Surrogate-model predictions

Task: estimate the ML-HSE06 result for Li on Mg's site next to N on O's site in rock-salt MgO.
Answer: binding energy (positive if they attract) (Li_Mg(-1) + N_O(0) → Li_Mg–N_O(-1)) 0.19 eV